Estimates from a network trained on simulations (not calculations):

Compound & Functional & Remark & n-SBH [eV] \\
\hline
Pb(111) on BaCO3(001) & ML-r2SCAN+rVV10 with HSE06 band edges & this method failed a lab check & 3.12 \\
Fm-3m VH2(110) on Pbcn MgNb2O6(110) & ML-r2SCAN+rVV10 with HSE06 band edges & this method failed a lab check & 0.94 \\
TiSe2(0001) on BaSnO3(110), coincidence cell 2 & ML-r2SCAN+rVV10 with HSE06 band edges & this method failed a lab check & 0.37 \\
Im-3m Nb(110) on R-3m GaGeTe(0001) & ML-r2SCAN+rVV10 with HSE06 band edges & this method failed a lab check & 0.54 \\